formula & space group & method & plasmonic quality −ε1/ε2 at 633 nm \\
\hline
Ca4Co2Ni27P17 & P-6 & ML-r2SCAN & 0.1 \\
La$_{4}$AgTe$_{2}$S & P2/m & ML-r²SCAN+rVV10 & 0.2 \\
Ca6Sn2As2Pt & P-1 & ML-r2SCAN & 0.0 \\
Sr2Al4Ga3 & P-421m & ML-r2SCAN & 0.0 \\
NAuSn$_{4}$ & C222 & ML-r2SCAN & 0.2 \\
UTaN$_{2}$ & Pnma & ML-r2SCAN & 0.0 \\
EuGa$_{2}$ & P6/mmm & ML-r2SCAN & 0.1 \\
Y$_{2}$F$_{2}$Al & P4/mbm & ML-r2SCAN & 0.1 \\
Ba$_{2}$Ta$_{2}$Zn$_{3}$ & C2/m & ML-r2SCAN & 0.1 \\
IrTa$_{2}$ & P$\bar{3}$m1 & ML-r2SCAN & 0.1 \\
Sn$_{3}$In & Pm$\bar{3}$m & ML-r2SCAN & 1.6 \\
Sc$_{3}$ZnTe$_{2}$ & P$\bar{3}$m1 & ML-r2SCAN & 0.0 \\